{"compound": "amorphous 96.4HfO₂-3.6Ga₂O₃ (mol%)", "method": "ML-r²SCAN+rVV10", "remark": "a learned potential made the glass", "formation energy [eV atom⁻¹]": -3.63}
{"compound": "amorphous Ti54Bi25Ta11Al10 oxide", "method": "ML-r²SCAN+rVV10", "remark": "a learned potential made the glass", "formation energy [eV atom⁻¹]": -2.85}